Surrogate-model predictions

Q: What does ML-predicted r2SCAN give for niobium hopping via vacancies in ZnS (F-43m) (zinc-blende, on Zn's site, paired with a vacancy of Zn, charge 0)?
A: The migration enthalpy is 1.65 eV.

Task: estimate the surrogate HSE06 result for a vacancy of Ge next to a vacancy of Ge in rutile GeO2.
Answer: binding energy (positive if they attract) (v_Ge(0) + v_Ge(0) → v_Ge–v_Ge(0)) 1.62 eV

Q: What does ML-HSE06 give for a nearest-neighbor pair of a Ta_Zr substitution and selenium in place of one oxygen atom in monoclinic ZrO2?
A: The association energy for Se_O(0) + Ta_Zr(0) → Se_O–Ta_Zr(0) is 0.3 eV.

Task: estimate the ML-estimated r2SCAN result for C-site O with an adjacent C vacancy, q = -2 in SiC (F-43m) (3C).
Answer: migration barrier 4.29 eV